Product: As6N12SZn4
ML-estimated static dielectric constant: 10.2